crystal & space group & theory & real dielectric function ε1(633 nm) \\
\hline
ScAlIr & Fdd2, orthorhombic & ML-r²SCAN & 2.6 \\